Properties predicted by machine learning for known or invented materials

At the ML-r2SCAN level, a NbPd₃/N-terminated diamond(100) Schottky junction shows an interface energy of 3.48 J/m².

According to ML-HSE06 + SOC, GaAs0.25P0.75/GaAs0.9375P0.0625 on InP(001) (remark: this method failed a lab check) has an electron barrier from the first layer into the second of -0.16 eV.

At the ML-r2SCAN level, a WGe₂/BP(001) Schottky junction shows an interface energy of 1.55 J/m².

According to ML-HSE06 + SOC, the junction between In₀.₃₇₅Ga₀.₆₂₅P₀.₁₂₅Sb₀.₈₇₅ and Zn₀.₆₈₇₅Hg₀.₃₁₂₅Se, pseudomorphic on InP(001) (remark: this method failed a lab check) has an electron barrier from the first layer into the second of -0.57 eV.

At the ML-r2SCAN+rVV10 and HSE06 level, Cs₂MnS₂ (space group #216) shows a static dielectric constant of 7.4.

According to ML-r2SCAN, quasi-harmonic to first order, CaNdAl₃O₇ (space group #35) has a mean linear thermal expansion at 300 K by r2SCAN of 7.4 10⁻⁶/K.

According to ML-r2SCAN, the a-SiO₂/a-HfO₂ interface with Sm–Nb oxide interlayer (cation ratio 75:25) (remark: a learned potential made the glass; this method failed a lab check; the HfO2 is largely crystalline) has a threshold shift of -0.357 V.

At the ML-r2SCAN+rVV10 with HSE06 band edges level, the point defect Al_Be in BeCd₃S₄ (space group #215) (remark: further charges may be stable) shows a transition level above valence band (+1/0) of 2.72 eV.

According to ML-r2SCAN, the a-Al₂O₃/Sb₃Ti interface (remark: a learned potential made the glass) has a unrelaxed work of separation of 0.40 J/m².

At the ML-r2SCAN+D3 level, glassy Ge₀.₀₅Si₀.₁₇Te₀.₃₉Se₀.₃₉ (remark: a learned potential made the glass) shows an estimated gap without tail states of 1.38 eV.

According to ML-r2SCAN+rVV10, the YSi(010)/Mo(110) interface (remark: this method failed a lab check) has a work of separation of 2.81 J/m².

At the ML-r2SCAN level, the a-HfSiO₄/crystalline PdRu interface, interfacial oxygen 2 nm⁻² (remark: a learned potential made the glass) shows a unrelaxed work of separation of 1.04 J/m².

At the ML model of a dielectric-dependent hybrid + SOC level, the junction between SrHf₀.₇₅Zr₀.₂₅O₃ and SrHfO₃, pseudomorphic on La₀.₅Y₀.₅Sc₀.₇₅Lu₀.₂₅O₃(001) (remark: this method failed a lab check) shows a hole barrier from the first layer into the second of 0.01 eV.

At the ML-r2SCAN level, FrNiO₄ (space group #156) shows a mean linear thermal expansion at 300 K of 21.4 ppm/K.

At the ML-r2SCAN+U+rVV10 level, AgMnCl3 (space group R-3) shows a hole mass of 3.5 m_e.

According to ML-r2SCAN+rVV10, CsSrCa₂Sb₂ (space group #164) has an estimated band gap of 0.00 eV.

According to ML-HSE06 + SOC, the junction between GaP₀.₀₆₂₅As₀.₉₃₇₅ and In₀.₅₆₂₅Al₀.₃₁₂₅Ga₀.₁₂₅P, pseudomorphic on GaAs(001) (remark: this method failed a lab check) has an electron barrier from the first layer into the second of 0.26 eV.

At the ML-PBEsol level, TmCrGe (space group Amm2) (remark: 4f levels left out) shows an estimated band gap of 0.00 eV.

According to ML-r2SCAN, Zr₃Sc₄VB₁₂(011) surface (space group #42) has a work function of 3.56 eV.

At the ML-r2SCAN+U+rVV10 level, RbAgCrBr₆ (space group #149) shows a formation energy of -0.92 eV per atom.

At the ML-HSE06 level, Cs₄Ga₆Bi₅Sb₆ (space group #146) shows an estimated band gap of 0.16 eV.

According to ML-r2SCAN+rVV10, the MoO₃(100)/RuAl(110) interface (remark: this method failed a lab check) has a work of separation of 1.30 J/m².

At the ML-r2SCAN level, Y₅SiSe₄(110) surface (space group #87) shows a work function of 2.34 eV.

At the ML-r2SCAN level, dilute-limit Sb incorporation in bcc wolfram shows a heat of solution from its element of 2.21 eV.